Machine-learning estimates, not calculations

estimated r²SCAN+rVV10 predicts that tetragonal CuAlSe2 (110) grown on hexagonal PbI2 (0001) [4H polytype] has a work of interfacial separation of 0.2 J m⁻².

estimated r²SCAN+rVV10 predicts that cubic NbN (100) grown on orthorhombic BaPd (010) has a work of interfacial separation of 0.98 J m⁻².

estimated r²SCAN+rVV10 predicts that orthorhombic CaSO4 (010) grown on tetragonal LiOH (001) has a work of interfacial separation of 0.3 J m⁻².

estimated r²SCAN+rVV10 predicts that cubic ScPt (110) grown on CsCl-type SmRh (110) has a work of interfacial separation of 2.54 J m⁻².

estimated r²SCAN+rVV10 predicts that monoclinic Pt5Se4 (001) grown on face-centered cubic Ni (110) has a work of interfacial separation of 2.31 J m⁻².

estimated r²SCAN+rVV10 gives orthorhombic CaCl2 (100) grown on tetragonal CuInS2 (110) a work of interfacial separation of 0.34 J m⁻².

estimated r²SCAN+rVV10 gives Pb (001) on top of Li2O (111) (remark: this method failed a lab check: a work of adhesion's change between two substrates) a work of separation (WoS) of 0.34 J m⁻².

estimated r²SCAN+rVV10 predicts that hexagonal Nb2GaC (0001) grown on α-Pt2Si (101) has a work of interfacial separation of 4.37 J m⁻².

estimated r²SCAN+rVV10 predicts that R-3c Ni3C(01-12) on P63/mmc Ti2GaN(0001) has a work of interfacial separation of 5.19 J m⁻².

estimated r²SCAN+rVV10 predicts that P4/mmm TiAl(101) on R-3m Ca2PI(0001) (remark: this method failed a lab check: work of separation) has a work of interfacial separation of 0.4 J m⁻².

estimated r²SCAN+rVV10 predicts that trigonal Nd2O2Se (0001) grown on trigonal Mg4Ta2O9 (0001) has a work of interfacial separation of 1.03 J m⁻².

estimated r²SCAN+rVV10 gives orthorhombic V3B4 (001) grown on B2 YAg (111) a work of interfacial separation of 2.9 J m⁻².

estimated r²SCAN+rVV10 gives ε-GaSe (0001) grown on cubic LaN (100) a work of interfacial separation of 0.47 J m⁻².

estimated r²SCAN+rVV10 predicts that tetragonal Sn (110) grown on orthorhombic ZrGeTe4 (010) (remark: this method failed a lab check: work of separation) has a work of interfacial separation of 0.32 J m⁻².

estimated r²SCAN+rVV10 predicts that Cmcm Hf3AlN(021) on P2/c InNbO4(010) (remark: this method failed a lab check: work of separation) has a work of interfacial separation of 2.87 J m⁻².

estimated r²SCAN+rVV10 predicts that orthorhombic PdGe (101) grown on orthorhombic KCuO2 (010) (remark: this method failed a lab check: work of separation) has a work of interfacial separation of 0.36 J m⁻².

estimated r²SCAN+rVV10 predicts that cubic TiN (100) grown on marcasite-type CuSe2 (101) has a work of interfacial separation of 1.12 J m⁻².

estimated r²SCAN+rVV10 gives P4132 Ta3Al2C(110) on P21/m TaSe3(10-2) a work of interfacial separation of 1.79 J m⁻².

estimated r²SCAN+rVV10 predicts that face-centered cubic Ag (100) grown on B2 VTc (100) has a work of interfacial separation of 3.65 J m⁻².

estimated r²SCAN+rVV10 gives rhombohedral ZnPdF6 (01-12) grown on rhombohedral LaAlO3 (0001) a work of interfacial separation of 1.39 J m⁻².

estimated r²SCAN+rVV10 gives L10 MnPt (101) grown on tetragonal TiAl3 (101) a work of interfacial separation of 3.51 J m⁻².

estimated r²SCAN+rVV10 gives rhombohedral PdCoO2 (0001) grown on tetragonal NbAs (001) a work of interfacial separation of 5.4 J m⁻².

estimated r²SCAN+rVV10 gives orthorhombic CaSO4 (010) grown on cubic SnTe (100) a work of interfacial separation of 0.23 J m⁻².

estimated r²SCAN+rVV10 predicts that β′-TaRu (110) grown on monazite-type LaVO4 (010) (remark: this method failed a lab check: work of separation) has a work of interfacial separation of 1.98 J m⁻².